{"formula": "(0001) Bi4S3 surface", "sg": "No. 166", "xc": "ML-r2SCAN", "r²SCAN adsorption energy of H [eV]": 0.75}
{"formula": "LiMoO3", "sg": "No. 9", "case": "neutral vacancy on the oxygen sublattice (V_O), O-rich chemical potentials", "xc": "ML-r2SCAN", "E_form [eV]": 4.46}
{"formula": "Zr3GeTe6Pd3Pt", "sg": "No. 123", "xc": "ML-r2SCAN", "estimated energy gap [eV]": 0.00}
{"formula": "La6Zr7TaTe3C14", "sg": "No. 15", "xc": "ML-r2SCAN", "intraband plasma frequency [eV]": 2.11}